Neural-network predictions:

tetragonal BaSr₂LaPd intermetallic (#123); ML-DFT (r2SCAN); dip position in the reflection spectrum 475 nm
tetragonal Hf₄AgIn intermetallic (#123); ML-DFT (r2SCAN); ε1 at 633 nm 5.3